Machine-learning estimates, not calculations

cubic Ag(100)/hexagonal PtSn(101̄0) stack by estimated r2SCAN+rVV10 => work of separation 1.63 J/m²
tetragonal Pd₄Se(001)/hexagonal Zr₂InN(0001) stack by estimated r2SCAN+rVV10 => work of separation 4.84 J/m²
orthorhombic MoO₃(100)/cubic DyNiSb(110) stack by estimated r2SCAN+rVV10 => work of separation 1.93 J/m²
Fm-3m HfC(100) on P4/nmm LaOBr(001) by estimated r2SCAN+rVV10 (remark: this method failed a lab check: work of separation) => work of separation 0.35 J/m²